Within ML-r2SCAN+rVV10, the (0 1 0) surface of monoclinic CH4N5Cl (Cc) is found to have a surface energy of 0.22 J/m².

The (10-10) surface of hexagonal Zr5AgSn3 (P63/mcm) was studied in ML-r2SCAN+rVV10, where its surface energy equals 1.60 J/m².

Within ML-r2SCAN+rVV10, the (11-20) surface of hexagonal Li4Sn3GeSe8 (P61) is found to have a surface energy of 0.40 J/m².

The (0 1 0) surface of orthorhombic RbMo2O6 (Cmmm) was studied in ML-DFT-r2SCAN, where its surface energy equals 0.28 J/m².